ML-HSE06 hybrid DFT gives Na3RhO3 (P4/m) an estimated Eg^dir of 2.58 eV. ML-r2SCAN meta-GGA predicts that Cr2LuTlO8 (#1) has an estimated Eg^dir of 2.39 eV.